Rough figures, taken from calculations and perturbed at random.

With the approximate r2SCAN+rVV10 with HSE06 band edges functional, the n-type SBH for hexagonal NiSb(0001) on top of orthorhombic Cu2CdSiSe4(010) (remark: this method failed a lab check: a barrier's change between two metals on one substrate) works out to about 0.07 eV.
Approximate r2SCAN+rVV10 with HSE06 band edges | cubic TiW(110) [bcc (110)] on top of tetragonal MgAs4(100) (remark: this method failed a lab check: a barrier's change between two metals on one substrate) | n-type SBH | about 0.92 eV
At the approximate r2SCAN with HSE06 band edges level, the n-type SBH for the interface between Os and Si(110) is about 0.18 eV.
The value we adopt for the approximate r2SCAN with HSE06 band edges n-type SBH of TaNi2 on β-Ga2O3(001) (remark: this method failed its lab check) is about 1.01 eV.
For the interface between Ti3SiC2 and SiGe(110) (remark: this method failed its lab check), the approximate r2SCAN with HSE06 band edges n-type SBH is 0.70 eV.
Next is the interface between ReO3 and 4H-SiC(000-1) (remark: this method failed its lab check), where approximate r2SCAN with HSE06 band edges puts the n-type SBH at 0.6 eV.
Estimated n-type SBH for the interface between ScIr2 and 4H-SiC(000-1) (remark: this method failed its lab check) (approximate r2SCAN with HSE06 band edges): 1.13 eV.
Entry for cubic Ta(100) on top of cubic MgO(100) (remark: this method failed a lab check: a barrier's change between two metals on one substrate): approximate r2SCAN+rVV10 with HSE06 band edges n-type SBH = about 1.67 eV.
The approximate r2SCAN with HSE06 band edges result for the n-type SBH of Ni3Si on Si(111), with segregated Ir (remark: this method failed its lab check) is 0.92 eV.
